According to ML-r²SCAN+rVV10 with HSE06 band edges, the YAlO3 (100)/TiN (001) interface has a ΦBn of 2.50 eV. According to ML-r²SCAN with HSE06 band edges, the BP (001)/RhBi2 interface (remark: this method failed a lab check) has a ΦBn of 1.24 eV. According to ML-r²SCAN+rVV10, TcReSe2O2 (P-1, #2) (temperature: 300) has an isotopically pure average lattice thermal conductivity at room temperature (r2SCAN, BTE) of 24.9 W/mK. According to ML-r2SCAN, Ru4CoNi2Pd (R-3m) has an ωp of 4.56 eV. According to ML-r²SCAN, quasi-harmonic to first order, TiHf2N3 (I4/mmm, #139) has a mean linear thermal expansion coefficient at room temperature from r2SCAN of 7.1 ppm/K. According to ML-r2SCAN, the (01-15) surface of LuYBi2 (R-3m) has a surface energy σ of 0.71 J m-2. According to ML-r²SCAN+rVV10, the Pd (111)/1L SnSe2 contact has a work per unit area to rigidly separate the interface of 2.02 J m-2. According to an ML model of a learned potential, amorphous Si10Ga10Te60Se20 has a ρ of 4.92 g cm⁻³.